Estimated by a model fitted to DFT

crystal; theory; remark; result
Dy2O2Te(102) (I4/mmm) with a HoMg(100) (Pm-3m) overlayer; ML-predicted r2SCAN+rVV10; this method failed a lab check: work of separation; ideal work of separation (W_sep) 1.8 J/m²
P42/mnm CoGa3(001) on P42/mnm RuO2(110); ML-predicted r2SCAN+rVV10; -; ideal work of separation (W_sep) 2.4 J/m²
Cu3Au(111) (Pm-3m) with an YZn(111) (Pm-3m) overlayer; ML-predicted r2SCAN+rVV10; -; ideal work of separation (W_sep) 2.9 J/m²
Im-3m Nb(111) on Pm-3n V3Sn(111); ML-predicted r2SCAN+rVV10; -; ideal work of separation (W_sep) 4.6 J/m²
LaZn5(11-21) (P6/mmm) with a TiAl(101) (P4/mmm) overlayer; ML-predicted r2SCAN+rVV10; -; ideal work of separation (W_sep) 2.7 J/m²
ZrSiO4(110) (I41/amd) with a ZrSi(001) (Cmcm) overlayer; ML-predicted r2SCAN+rVV10; this method failed a lab check: work of separation; ideal work of separation (W_sep) 1.2 J/m²
PtAs2(100) (Pa-3) with an InTe(110) (Fm-3m) overlayer; ML-predicted r2SCAN+rVV10; this method failed a lab check: work of separation; ideal work of separation (W_sep) 1.1 J/m²
MgAl2C2(0001) (P-3m1) with a PtSi(011) (Pnma) overlayer; ML-predicted r2SCAN+rVV10; this method failed a lab check: work of separation; ideal work of separation (W_sep) 2.2 J/m²
Nb3Au(100) (Pm-3n) with an Ir3Si4(100) (Pnma) overlayer; ML-predicted r2SCAN+rVV10; -; ideal work of separation (W_sep) 4.2 J/m²
CsF(100) (Fm-3m) with a Na(111) (Im-3m) overlayer; ML-predicted r2SCAN+rVV10; this method failed a lab check: work of separation; ideal work of separation (W_sep) 0.3 J/m²
Pd2Si(10-10) (P-62m) with a Cd(10-11) (P63/mmc) overlayer; ML-predicted r2SCAN+rVV10; -; ideal work of separation (W_sep) 2.4 J/m²
Ni2Si(100) (Pnma) with a CoGe(100) (C2/m) overlayer; ML-predicted r2SCAN+rVV10; -; ideal work of separation (W_sep) 3.4 J/m²
InSb(110) (F-43m) with an Ag2MoO4(110) (Fd-3m) overlayer; ML-predicted r2SCAN+rVV10; -; ideal work of separation (W_sep) 0.8 J/m²
Cd(0001)/CaO(001) stack; ML-predicted r2SCAN+rVV10; this method failed a lab check: a work of adhesion's change between two substrates; separation work 0.6 J/m²
CuGaTe2(110) (I-42d) with a Ni3P(110) (I-4) overlayer; ML-predicted r2SCAN+rVV10; this method failed a lab check: work of separation; ideal work of separation (W_sep) 1.3 J/m²
P63/mcm Hf5Ge3(10-10) on Pm-3m RuAl(110); ML-predicted r2SCAN+rVV10; -; ideal work of separation (W_sep) 4.2 J/m²